Approximate values: calculated results with some random noise added.

The conduction band offset Ec(In0.3125Ga0.6875P) − Ec(In0.3125Ga0.6875As0.25P0.75) obtained with approximate HSE06 with spin–orbit coupling for the junction between In0.3125Ga0.6875As0.25P0.75 and Ga0.6875In0.3125P on a (110) GaAs0.25P0.75 substrate is about 0.19 eV.
With exchange and correlation described by approximate r2SCAN, the work of adhesion Wad for rigid separation for the amorphous Al2O3–Ta3La interface (remark: a learned potential made the glass) is 2.11 J/m2.
Using approximate HSE06, we find that the ε(-1/+1) − Ev for H_i in Si is about 1.2 eV.
In approximate r2SCAN, the migration energy (Em) for three-dimensional transport associated with N migration by the vacancy mechanism in MgO (Fm-3m, rock-salt, on O's site, paired with a vacancy of O, charge -1) is 4.9 eV.
Our approximate r2SCAN+rVV10 with HSE06 band edges estimate of the conduction band offset Ec(La2Si2O7) − Ec(PbTiO3) for P21/c La2Si2O7(011) on Pm-3m PbTiO3(110) is about 3.7 eV.
Approximate r2SCAN | Vac_Se-mediated S_Se diffusion in ZnSe (q=+2) | highest saddle-point energy for solute jumps | 1.5 eV
